crystal  symmetry  method  result
La3Th3NpO13  R3  ML-r²SCAN, quasi-harmonic to first order  r²SCAN orientation-averaged coefficient of linear thermal expansion at 300 K 8.8 10⁻⁶/K
scheelite GdTaO4  -  ML-r²SCAN and HSE06  ε∞ 4.04